Surrogate-model predictions

At the ML-HSE06 level, Na on Hf's site next to Y on Zr's site in HfZrO4 [Pc] (an ordered alloy) shows a binding energy of the neutral pair of 0.86 eV.
At the ML-predicted HSE06 level, the nearest-neighbour configuration of Zr substituting for Si and Ta substituting for Si in Si2N2O [Cmc21] shows a binding energy in the neutral charge state of 0.5 eV.
According to ML-predicted r2SCAN, vacancy-mediated Sr_Ga (V_Ga partner) in the -4 charge state in GaAs (zinc-blende) has a migration barrier of 2.38 eV.
At the estimated HSE06 level, a single Li atom replacing Hf and substitutional N on the O site on neighbouring sites in monoclinic HfO2 [P21/c] shows a pair binding energy for a Fermi level at the conduction band's bottom of -1.05 eV.
According to ML-estimated r2SCAN, vanadium migration by the interstitial mechanism in SiC [P63mc] (4H, charge +1) has a migration barrier of 2.95 eV.
At the ML-HSE06 level, the C_O-Y_Sn complex in rutile SnO2 [P42/mnm] shows a neutral-state association energy of 3.08 eV.
According to ML-HSE06, C at a site normally held by P in the first coordination shell of the Sr_In substitutional defect in zinc-blende InP [F-43m] has a binding energy of the pair in charge state -2 of -0.21 eV.
At the ML-HSE06 level, the Ta_Ga-V_P complex in zinc-blende GaP shows a binding energy (positive if they attract) (Fermi level at the valence band's top) of -0.52 eV.
At the ML-estimated HSE06 level, the first-neighbour pair formed by interstitial H and a single Nb atom replacing Si in quartz (SiO2) [P3221] (remark: shallow levels aren't counted) shows a ε(+2/+1) − E_V of 3.28 eV.
At the ML-HSE06 level, Sn occupying one Si site next to C occupying one Si site in β-Si3N4 (remark: shallow levels aren't counted) shows a 0/-2 thermodynamic level (from VBM) of 3.95 eV.
At the surrogate HSE06 level, interstitial vanadium complexed with a substitutional C impurity at the Al site in wurtzite aluminum nitride shows a binding energy (positive if they attract) (C_Al(+1) + vanadium_i(+1) → C_Al–vanadium_i(+2)) of 1.68 eV.
According to surrogate HSE06, Ga on Ge's site next to interstitial N in diamond-cubic Ge has a binding energy of the -1 complex of 0.32 eV.
At the ML-HSE06 level, a nearest-neighbor pair of an extra, interstitial Fe atom and a F atom occupying an O site in InGaZnO4 [P2/m] (an ordered alloy) (remark: shallow levels aren't counted) shows a E(+3/+2) − E_VBM of 1.24 eV.
According to ML-HSE06, Ag replacing an Al atom next to a N_i interstitial in alpha-Al2O3 [R-3c] has a fixed-charge binding energy (q = +1) of 1.94 eV.
At the ML-predicted HSE06 level, Fe on Mo's site next to interstitial H in 2H-MoS2 [P63/mmc] shows a neutral complex dissociation energy of 0.05 eV.
At the ML-r2SCAN level, Te(C) diffusing via V(C) carrying total charge -1 in C (diamond-cubic) shows an activation energy for migration of 10.02 eV.
According to ML-r2SCAN, the interstitial Ta atom [+2] in CaF2 [Fm-3m] (fluorite-type) has a migration barrier of 2.23 eV.
According to estimated HSE06, a nearest-neighbor pair of interstitial C and a Sb atom occupying a Ga site in wurtzite GaN [P63mc] has a Fermi-level-dependent binding energy at the conduction band's bottom of 1.58 eV.
According to estimated HSE06, B on Zr's site next to Ta on Zr's site in monoclinic ZrO2 [P21/c] has an energy gain upon B_Zr(-1) + Ta_Zr(0) → B_Zr–Ta_Zr(-1) of 0.24 eV.
According to ML-estimated HSE06, interstitial copper beside interstitial chlorine in c-Si has a binding energy of the +1 complex of 0.51 eV.
According to ML-HSE06, Cu on La's site next to Nb on La's site in rhombohedral perovskite LaAlO3 (remark: shallow levels aren't counted) has a transition level above valence band (-2/-3) of 5.2 eV.
At the estimated r2SCAN level, niobium hopping via vacancies in ZnO [P63mc] (wurtzite, on Zn's site, paired with a vacancy of Zn, charge +1) shows an activation energy for migration of 1.79 eV.
According to estimated HSE06, a Ge_i interstitial beside S at a Si site in zinc-blende SiGe [F-43m] (an ordered alloy) has a charge-conserving binding energy for S_Si(+1) + Ge_i(+1) → S_Si–Ge_i(+2) of 0.81 eV.
At the surrogate HSE06 level, Sb substituting for Mg as a nearest neighbour of one Se atom in place of a host O atom in rock-salt MgO shows a binding energy (positive if they attract) (Sb_Mg(-1) + Se_O(0) → Sb_Mg–Se_O(-1)) of 0.68 eV.